# Predictions of a model fitted to DFT for possibly hypothetical materials (not simulated directly)

Al(111) on CaCO3(10−14) (calcite structure) by ML-r2SCAN+rVV10 (remark: this method failed a lab check) => separation work 0.49 J m⁻²
La2Ca5O8 [C2/m], (221)-oriented surface by ML-r2SCAN => IP 4.17 eV
Au12Cu7InLa8Ca7 [P4/mmm] by ML-r2SCAN => E_f -0.60 eV atom⁻¹
ZnRhSm [Pnma] by ML-r2SCAN => intrinsic resistivity at 300 K 31.3 μΩ-cm
KSr2Y2Ge2O12V [I41/acd] by ML-HSE06 => predicted bandgap 4.33 eV
Co2V2O7 (cobalt pyrovanadate) [Fdd2], (001)-oriented surface by ML-RPBE => DFT-RPBE adsorption energy E_ads of H -0.31 eV
CoBe2CuO4 [R-3m] by ML-r2SCAN+U => electron effective mass 1.31 mₑ
MgCu2SiS4 [I-42m] by ML-r2SCAN => E_f -0.84 eV atom⁻¹
SnTeS [P3m1], at 300 K by ML-r2SCAN+rVV10 => isotopically pure lattice thermal conductivity 4.5 W m⁻¹ K⁻¹
CoZnCr2Ge3 [Cmcm], (041)-oriented surface by ML-r2SCAN => workfunction 4.46 eV
silicon magnesium lanthanum oxynitride glass (Mg/(Si+Mg+La) = 0.17, La/(Si+Mg+La) = 0.17, N/(N+O) = 0.67) by ML-r2SCAN with HSE06's shift (remark: a learned potential made the glass; this method failed a lab check) => predicted Tauc-plot optical bandgap 4.43 eV
Cr2Ni3SeO12 [Cmmm] by ML-r2SCAN+U => predicted bandgap 0.00 eV
Sr7Li7CaBi9 [C2/m] by ML-r2SCAN+rVV10, from the Fermi surface => average plasma frequency ωp 1.49 eV
Y0.8La0.2O1.5 glass by ML-r2SCAN (remark: a learned potential made the glass) => static dielectric constant 19.7
Al2Te3 [Fddd], Te migration by the vacancy mechanism, charge: -2, path: the easiest by ML-r2SCAN+rVV10 on a learned potential's paths => activation energy for migration 1.20 eV
TiSe2(0001) [P-3m1]/PrNbO4(010) [C2/c] interface by ML-r2SCAN+rVV10 with HSE06 band edges (remark: this method failed a lab check; 4f levels left out) => n-type SBH 2.68 eV
Sc6CN2S3 [C2/m], (100)-oriented surface by ML-r2SCAN => surface energy γ 0.92 J m⁻²
amorphous N60Sc25Si15 oxynitride with 28% N by ML-r2SCAN (remark: a learned potential made the glass) => static dielectric constant 9.7
CdGa2S4 (cadmium thiogallate) [P-42m], (001)-oriented surface by ML-PBEsol => IP 5.60 eV
amorphous W48Co31B21 oxide by ML-r2SCAN+rVV10 (remark: a learned potential made the glass) => density ρ 5.07 g/cc
amorphous Bi74N26 at 2.738 g/cm³ by ML-r2SCAN+rVV10 (remark: a learned potential made the glass) => Young's modulus (Y) 63 GPa
Lu2InP2 [P4/mbm], (111) surface by ML-r2SCAN => surface energy γ 0.79 J m⁻²
GdSb(100) [Fm-3m] on top of PbTiO3(210) [P4mm] by ML-r2SCAN+rVV10 (remark: this method failed a lab check) => ideal work of separation (W_sep) 1.36 J m⁻²
PbK4O4 [P-1], H at an interstitial site (H_{i}), in the growth that favours it most by ML-r2SCAN with HSE06 band edges (remark: further charges may be stable) => ΔHf (EF = E_VBM + Eg/2) 0.08 eV
Cu4Cd3Sc2Ba3As7 [I-4m2] by ML-r2SCAN => predicted bandgap 0.00 eV
AsI3F6 [P-1] by ML-r2SCAN and r2SCAN+rVV10 => ε(0) 6.8
BAlN2 [Pna21] by ML-r2SCAN => isotopically pure average lattice thermal conductivity at 300 K (r2SCAN, BTE) 99 W m⁻¹ K⁻¹
Li2SO4 [P-1] by ML-r2SCAN => ε(0) 4.73
single-layer HfS2/Ni(100) interface by ML-r2SCAN+rVV10 => work of adhesion W_adh for rigid separation 1.76 J m⁻²
Ti2CdSr2O7 [P-421m] by ML-G0W0 with spin-orbit coupling => predicted bandgap 5.11 eV
Hg2GeBi4 [Pm] by ML-r2SCAN+rVV10 => bulk elastic modulus 34.6 GPa
TaBa3P4 [Pnma], (011)-oriented surface by ML-r2SCAN+rVV10 => surface energy γ 0.66 J m⁻²